tetragonal intermetallic GaAg₈ (I4/mmm) / ML-DFT-r2SCAN / interconnect figure of merit ρλ 10.8 ×10⁻¹⁶ Ω m²
Mg2SbAl3 (R-3m) / ML-DFT-r2SCAN / interconnect figure of merit ρλ 11.3 ×10⁻¹⁶ Ω m²